These calculated values have been blurred a little, so none is exact

α-quartz GeO2 in P3121, Ta hopping between interstitial positions, charge state +2, unpaired electrons: 1; approximate DFT-r2SCAN (remark: In r2SCAN a form with the displaced host atom further from the guest, or the host further rearranged, lies up to 0.3 eV below the lowest compact form); migration barrier (along [0 0 1]) 1.38 eV
bixbyite In2O3 in Ia-3, C hopping between interstitial positions, charge state +4; approximate DFT-r2SCAN; migration barrier (in all three dimensions) 1.85 eV
2H-WSe2, Cl on the Se site paired with H in an interstitial position; approximate DFT-HSE06; transition level above valence band (+1/0) 0.39 eV
C in Fd-3m, Al on C's site next to interstitial C; approximate DFT-HSE06; binding energy (positive if they attract) (Al_C(-1) + C_i(+1) → Al_C–C_i(0)) 3.04 eV
α-Al2O3, Ca on the Al site paired with Si on the Al site; approximate DFT-HSE06; transition level above valence band (+1/0) 0.84 eV
monoclinic ZrHfO4 in Pc, La on the Hf site paired with Ta on the Hf site, atomically ordered alloy; approximate DFT-HSE06 (remark: some electrons of La_Hf–Ta_Hf(-3) may be the host's own); binding energy (positive if they attract) (La_Hf(-1) + Ta_Hf(-2) → La_Hf–Ta_Hf(-3)) -0.34 eV
rock salt MgO in Fm-3m, Li hopping between interstitial positions, charge state +1; approximate DFT-r2SCAN; migration barrier (in all three dimensions) 1.68 eV
zinc blende GaAs, C on the As site paired with Si on the As site; approximate DFT-HSE06; binding energy (positive if they attract) (between neutral defects) 0.01 eV
zinc blende InP, O on the P site paired with P on the In site; approximate DFT-HSE06; binding energy (positive if they attract) (Fermi level at the conduction band's bottom) 1.95 eV
zinc blende ZnSe in F-43m, Mn hopping between interstitial positions, charge state +1, unpaired electrons: 4; approximate DFT-r2SCAN; migration barrier (in all three dimensions) 0.39 eV
baddeleyite (ZrO2), Ti on the Zr site paired with the Zr vacancy; approximate DFT-HSE06 (remark: Ti_Zr–v_Zr can rearrange into a lower defect; v_Zr can rearrange into a lower defect); binding energy (positive if they attract) (Ti_Zr(0) + v_Zr(-4) → Ti_Zr–v_Zr(-4)) 0.68 eV
rhombohedral AlLaO3 in R-3c, F on the O site paired with the Al vacancy; approximate DFT-HSE06 (remark: the host may rearrange around F_O–v_Al(+2); the host may rearrange around F_O–v_Al(+1)); transition level above valence band (+2/+1) 0.35 eV
B4 ZnO, S on the O site paired with Sn on the Zn site; approximate DFT-HSE06; binding energy (positive if they attract) (between neutral defects) -0.33 eV
Ge in Fd-3m, O migration by the vacancy mechanism, diamond-cubic, on Ge's site, paired with a vacancy of Ge, charge 0; approximate DFT-r2SCAN (remark: At the lowest form or the saddle a carrier is only weakly bound, and spreads over much of the supercell); migration barrier (in all three dimensions) 1.34 eV
A-type La2O3, Al on the La site paired with Ge on the La site; approximate DFT-HSE06; binding energy (positive if they attract) (between neutral defects) 0.07 eV
hafnon (HfSiO4), P on the Si site paired with Si on the Hf site; approximate DFT-HSE06 (remark: P_Si–Si_Hf(-4) may not be converged; the host may rearrange around P_Si–Si_Hf(-4)); transition level above valence band (-1/-4) 6 eV